1. CdSiN2 in I-42d, (110) surface: ML-DFT-r2SCAN estimated E_g(surface) 1.90 eV
2. Ga2Hf2O7 in P21/c, (110) surface: ML-DFT-r2SCAN estimated E_g(surface) 4.00 eV
3. (101) PbZr₃O₇ surface in P2₁/m, No. 11: ML-DFT-r2SCAN estimated E_g(surface) 3.25 eV
4. (101̄2) SrSnTeO₆ surface in P3̄1c, No. 163: ML-DFT-r2SCAN estimated E_g(surface) 2.24 eV
5. (103) Cu₂GaAlS₄ surface in I4̄2m, No. 121: ML-r²SCAN+rVV10 estimated E_g(surface) 1.08 eV
6. (010) SrBiO₂Cl surface in Cmcm, No. 63: ML-DFT-r2SCAN estimated E_g(surface) 3.71 eV
7. (302̄) Li₂PbGeS₄ surface in P2₁/c, No. 14: ML-r²SCAN+rVV10 estimated E_g(surface) 2.50 eV
8. (102) ZnBeO₂ surface in I4̄2d, No. 122: ML-r²SCAN+rVV10 estimated E_g(surface) 3.28 eV
9. KCuF₃ (potassium copper fluoride) in P2₁/c, No. 14, (111)-oriented surface: ML-DFT-r2SCAN estimated E_g(surface) 0.86 eV
10. (201̄) Sr₂ZnN₂ surface in C2/m, No. 12: ML-DFT-r2SCAN estimated E_g(surface) 0.55 eV
11. (001) Mg₁₄NiFeO₁₆ surface in P4/mmm, No. 123: ML-r²SCAN+U estimated E_g(surface) 2.26 eV
12. (101̄) C₁₄H₁₆N₂O₂ surface in P2₁, No. 4: ML-DFT-r2SCAN estimated E_g(surface) 3.07 eV
13. (100) Nd₂MgS₄ surface in Pnma, No. 62: ML-DFT-r2SCAN (remark: 4f levels left out) estimated E_g(surface) 2.41 eV
14. (001) Sc₄(S₂Se₆)₃ surface in P1̄, No. 2: ML-r²SCAN+rVV10 estimated E_g(surface) 1.16 eV
15. Sc₂Si₂O₇ (scandium disilicate) in P2₁/c, No. 14, (201̄)-oriented surface: ML-DFT-r2SCAN estimated E_g(surface) 4.51 eV
16. (010) MgZn₄Se₄S surface in Imm2, No. 44: ML-DFT-r2SCAN estimated E_g(surface) 2.21 eV
17. (001) SrMg₂NbTe₄ surface in I222, No. 23: ML-r²SCAN+rVV10 estimated E_g(surface) 0.30 eV
18. (0001) BaSrVF₆ surface in P3̄1c, No. 163: ML-r²SCAN+U estimated E_g(surface) 1.75 eV
19. InGa3Te4 in Pm, (001) surface: ML-DFT-r2SCAN estimated E_g(surface) 0.91 eV
20. (112̄0) NaBa₃SbO₆ surface in R3̄c, No. 167: ML-DFT-r2SCAN estimated E_g(surface) 3.03 eV
21. (0001) Ba₇MgTa₃₂O₈₈ surface in P312, No. 149: ML-DFT-r2SCAN estimated E_g(surface) 3.74 eV
22. CaB3S5(SH) in Pna21, (010) surface: ML-DFT-r2SCAN estimated E_g(surface) 2.56 eV
23. CaLaAgTe2S in Cmcm, (001) surface: ML-DFT-r2SCAN estimated E_g(surface) 0.99 eV
24. (101̄1) Al₃YO₆ surface in R3̄, No. 148: ML-DFT-r2SCAN estimated E_g(surface) 4.21 eV
25. (010) MoMgO₃ surface in P2₁/c, No. 14: ML-DFT-r2SCAN estimated E_g(surface) 0.84 eV
26. (001) CoVO₄ surface in C2/m, No. 12: ML-DFT-r2SCAN estimated E_g(surface) 1.33 eV
27. Cu5O2(AsO4)2 in P-1, (001) surface: ML-DFT-r2SCAN estimated E_g(surface) 0.78 eV
28. (010) Sr₅BaTe₆ surface in C2/m, No. 12: ML-r²SCAN+rVV10 estimated E_g(surface) 1.69 eV
29. (001) CsKAgTeBr surface in Cmc2₁, No. 36: ML-r²SCAN+rVV10 estimated E_g(surface) 1.61 eV
30. (112̄0) Sr₄PtO₆ surface in R3̄c, No. 167: ML-DFT-r2SCAN estimated E_g(surface) 2.43 eV
31. CaP₂O₆ (calcium metaphosphate) in P3̄1m, No. 162, (21̄1̄2)-oriented surface: ML-DFT-r2SCAN estimated E_g(surface) 5.40 eV
32. (100) GdMoO₄Br surface in C2/m, No. 12: ML-DFT-r2SCAN estimated E_g(surface) 2.05 eV